Machine-learning estimates for possibly hypothetical materials (not first-principles results)

We ran ML-r2SCAN on AuAl2 on AlN(000-1) and found that its interfacial energy per unit area (γ_int) is 1.94 J m⁻².
We ran ML-r2SCAN+rVV10 on Ti2CCl2/1L-ZrS3 and found that its rigid work of separation is 0.28 J m⁻².
When a-Si0.39B0.31Ge0.3O1.845 is calculated with ML-r2SCAN with HSE06's shift (remark: a learned potential made the glass; this method failed a lab check), the estimated Tauc gap is 6.08 eV.
When ScPtO2 in I4mm, No. 107 is calculated with ML-r2SCAN, the resistivity ρ at 300 K is 12.0 μΩ cm.
When In0.375Al0.625As/InSb on InP0.3125Sb0.6875(001) is calculated with ML-HSE06+SOC (remark: this method failed a lab check), the CBM of the second layer relative to the first layer is 0.16 eV.
We ran ML-r2SCAN+rVV10 on amorphous Hf75Ti25 oxide (remark: a learned potential made the glass) and found that its Young's modulus (Y) is 145 GPa.
We ran ML-r2SCAN+rVV10 with HSE06 band edges on P4/nmm BaHCl(001) on R-3m Sr3V2O8(0001) and found that its VBM of the film relative to the substrate is -0.06 eV.
When a-Mg0.49Si0.41Ta0.1OxNy (N/(N+O) = 0.21) is calculated with ML-r2SCAN (remark: a learned potential made the glass), the energy of formation is -2.50 eV per atom.
We ran ML-HSEsol on Ba4Fe2CeSiO12 in R-3m, No. 166 and found that its estimated band gap is 0.53 eV.
When NH4ScAs2O7 in P21/c is calculated with ML-HSE06, the estimated band gap is 5.94 eV.
We ran ML-HSE06+SOC on the interface of GaP0.6875As0.3125 with GaP0.1875As0.8125 on a (001) GaP substrate (remark: this method failed a lab check) and found that its VBM of the first layer relative to the second layer is -0.34 eV.
When ZrV4O12 in R-3, No. 148 is calculated with ML-r2SCAN+U, the bulk modulus is 25.5 GPa.